rhodium in molybdenum at 700 K by ML-r²SCAN => free energy change per solute atom on segregation from the bulk to grain boundaries -1.24 eV
hydrogen in ruthenium at 400 K by ML-r²SCAN => free energy change per solute atom on segregation from the bulk to grain boundaries -0.53 eV
phosphorus in molybdenum at 800 K by ML-r²SCAN => free energy change per solute atom on segregation from the bulk to grain boundaries -1.77 eV
rhenium in copper at 500 K by ML-r²SCAN => free energy change per solute atom on segregation from the bulk to grain boundaries -0.26 eV